formula & space group & method & formation energy [eV/atom] \\
\hline
TlCoInCl6 & C2 & ML-r2SCAN+U+rVV10 & -1.2 \\